Surrogate-model predictions

K (110) coating on Ti-terminated 211 MAX-structured Ti₂SnC (0001)
functional: ML-r²SCAN+rVV10
remark: this method has passed no lab check, and failed one on pairs that react
reversible work per unit area to separate the interface into two free surfaces: 0.92 J m-2

P63/mmc Pm(0001) on Pm-3m MgAu(100)
functional: ML-r²SCAN+rVV10
work per unit area to separate the interface into two free surfaces: 2.63 J m-2

orthorhombic ScGe (001)/orthorhombic Mo₂C (010) junction
functional: ML-r²SCAN+rVV10
work per unit area to separate the interface into two free surfaces: 3.32 J m-2

cubic Ag₂O (110)/rutile CoF₂ (110) junction
functional: ML-r²SCAN+rVV10
work per unit area to separate the interface into two free surfaces: 0.96 J m-2

CuAu (101) coating on La-terminated X1 oxyorthosilicate-structured La₂SiO₅ (010)
functional: ML-r²SCAN+rVV10
remark: this method failed a lab check: a work of adhesion's change between two substrates
reversible work per unit area to separate the interface into two free surfaces: 0.94 J m-2

rock-salt PaN (100)/Ruddlesden-Popper Ba₂ZrS₄ (001) junction
functional: ML-r²SCAN+rVV10
remark: this method failed a lab check: work of separation
work per unit area to separate the interface into two free surfaces: 1.16 J m-2

Pm-3m TmMg(100) on Pm-3m Ti3InN(100)
functional: ML-r²SCAN+rVV10
work per unit area to separate the interface into two free surfaces: 2.59 J m-2

tetragonal ZnP₂ (001)/tetragonal BaS₃ (001) junction
functional: ML-r²SCAN+rVV10
work per unit area to separate the interface into two free surfaces: 0.68 J m-2

Pm-3m PrHg(110) on R-3c LaAlO3(10-14)
functional: ML-r²SCAN+rVV10
remark: this method failed a lab check: work of separation
work per unit area to separate the interface into two free surfaces: 1.68 J m-2

bcc K (110)/hexagonal CuAlO₂ (10-10) junction
functional: ML-r²SCAN+rVV10
remark: this method failed a lab check: work of separation
work per unit area to separate the interface into two free surfaces: 0.67 J m-2

hexagonal C (0001)/cubic YPt₃ (100) junction
functional: ML-r²SCAN+rVV10
work per unit area to separate the interface into two free surfaces: 0.74 J m-2

Li (110) coating on C (0001) (graphite type)
functional: ML-r²SCAN+rVV10
remark: this method failed its lab check
reversible work per unit area to separate the interface into two free surfaces: 0.75 J m-2

tetragonal V₅Si₃ (101)/monoclinic Ta₂Te₃ (20-1) junction
functional: ML-r²SCAN+rVV10
work per unit area to separate the interface into two free surfaces: 1.46 J m-2

monoclinic HgCdO₂ (100)/tetragonal PbF₄ (001) junction
functional: ML-r²SCAN+rVV10
work per unit area to separate the interface into two free surfaces: 0.6 J m-2

hexagonal VP (10-10)/trigonal IrGe₄ (0001) junction
functional: ML-r²SCAN+rVV10
work per unit area to separate the interface into two free surfaces: 1.97 J m-2

WC-type MoP (10-10)/cubic Hg₃S₂Cl₂ (100) junction
functional: ML-r²SCAN+rVV10
remark: this method failed a lab check: work of separation
work per unit area to separate the interface into two free surfaces: 0.99 J m-2

cubic Ba₃SnO (110)/orthorhombic InPO₄ (001) junction
functional: ML-r²SCAN+rVV10
remark: this method failed a lab check: work of separation
work per unit area to separate the interface into two free surfaces: 2.5 J m-2

orthorhombic CuTe (001)/orthorhombic CaTi₂O₄ (010) junction
functional: ML-r²SCAN+rVV10
work per unit area to separate the interface into two free surfaces: 0.93 J m-2

TiAl (101) coating on FeSi-structured CoSi (110)
functional: ML-r²SCAN+rVV10
remark: this method has passed no lab check, and failed one on pairs that react
reversible work per unit area to separate the interface into two free surfaces: 3.23 J m-2

bcc W (110)/orthorhombic ScGe (010) junction
functional: ML-r²SCAN+rVV10
work per unit area to separate the interface into two free surfaces: 3.18 J m-2

fluorite-type NiSi₂ (111)/cubic ZrRu (110) junction
functional: ML-r²SCAN+rVV10
work per unit area to separate the interface into two free surfaces: 3.78 J m-2

tetragonal Nb₅Si₃ (101)/tetragonal W₅Si₃ (101) junction
functional: ML-r²SCAN+rVV10
work per unit area to separate the interface into two free surfaces: 4.84 J m-2

Bi (0001) coating on S-terminated 211 MAX-structured Ti₂SC (0001)
functional: ML-r²SCAN+rVV10
remark: this method has passed no lab check, and failed one on pairs that react
reversible work per unit area to separate the interface into two free surfaces: 0.65 J m-2

Cmcm CaAg(001) on I4/mmm Pt2Si(100)
functional: ML-r²SCAN+rVV10
work per unit area to separate the interface into two free surfaces: 2.36 J m-2

trigonal Se (10-10)/trigonal CaSb₂O₆ (11-20) junction
functional: ML-r²SCAN+rVV10
work per unit area to separate the interface into two free surfaces: 0.34 J m-2

I4/mcm Mo5Si3(101) on P63/mmc Ta4AlC3(0001)
functional: ML-r²SCAN+rVV10
work per unit area to separate the interface into two free surfaces: 4.63 J m-2

β-Mo₂N (101)/trigonal Ag₂F (01-11) junction
functional: ML-r²SCAN+rVV10
work per unit area to separate the interface into two free surfaces: 3.08 J m-2

orthorhombic NiGe (001)/rock-salt HoS (100) junction
functional: ML-r²SCAN+rVV10
work per unit area to separate the interface into two free surfaces: 1.57 J m-2

Ca(111) on TaN(10−10) (tungsten carbide structure)
functional: ML-r²SCAN+rVV10
remark: this method has passed no lab check, and failed one on pairs that react
reversible work per unit area to separate the interface into two free surfaces: 2.25 J m-2

rhombohedral Ni₃S₂ (21-31)/rhombohedral RbLuS₂ (10-14) junction
functional: ML-r²SCAN+rVV10
remark: this method failed a lab check: work of separation
work per unit area to separate the interface into two free surfaces: 0.86 J m-2

orthorhombic VB (010)/orthorhombic Rb₂P₃ (111) junction
functional: ML-r²SCAN+rVV10
remark: this method failed a lab check: work of separation
work per unit area to separate the interface into two free surfaces: 2.38 J m-2

cubic Ir (110)/trigonal La₂O₃ (01-11) junction
functional: ML-r²SCAN+rVV10
remark: this method failed a lab check: work of separation
work per unit area to separate the interface into two free surfaces: 1.8 J m-2